# Learned estimates of DFT results for possibly hypothetical materials (not simulated directly)

ML-HSE06 with spin–orbit coupling run on Ga0.5625Al0.4375Sb–GaSb0.8125As0.1875 heterointerface grown on GaAs(001) (remark: this method failed a lab check) finished: hole barrier from the first layer into the second = -0.02 eV
ML-HSE06 with spin–orbit coupling run on Al0.875Ga0.125As0.625P0.375–Ge0.6875Si0.3125 heterointerface grown on GaAs(001) (remark: this method failed a lab check) finished: hole barrier from the first layer into the second = -1.00 eV
ML-HSE06 with spin–orbit coupling run on GaP0.4375As0.5625–In0.875Al0.125As0.5625P0.4375 heterointerface grown on InP(001) (remark: this method failed a lab check) finished: hole barrier from the first layer into the second = 0.27 eV
ML-HSE06 with spin–orbit coupling run on GaSb0.9375As0.0625–InSb heterointerface grown on InAs(110) (remark: this method failed a lab check) finished: hole barrier from the first layer into the second = -0.40 eV
ML-HSE06 with spin–orbit coupling run on Al0.875Ga0.125As0.5625P0.4375–Si heterointerface grown on In0.0625Al0.9375As(001) (remark: this method failed a lab check) finished: hole barrier from the first layer into the second = -0.50 eV
ML-HSE06 with spin–orbit coupling run on MgTe–Mg0.3125Cd0.6875Te heterointerface grown on CdTe(110) (remark: this method failed a lab check) finished: hole barrier from the first layer into the second = -0.48 eV
ML-HSE06 with spin–orbit coupling run on AlSb–MgSe0.75S0.25 heterointerface grown on GaP0.125Sb0.875(110) (remark: this method failed a lab check) finished: hole barrier from the first layer into the second = 2.40 eV
ML-HSE06 with spin–orbit coupling run on In0.625Al0.3125Ga0.0625As0.75P0.25/GaSb on In0.625Al0.375As(001) (remark: this method failed a lab check) finished: hole barrier from the first layer into the second = -1.01 eV